{"formula": "Ni2P2O7", "sg": "Fdd2", "case": "(311) surface", "xc": "ML-r²SCAN+U+rVV10", "ionization energy [eV]": 7.62}
{"formula": "AlNaS2", "sg": "I-42d", "case": "sodium diffusing interstitially, ion charge: 1, path: the easiest", "xc": "ML-r²SCAN+rVV10 on a learned potential's paths", "migration barrier [eV]": 0.16}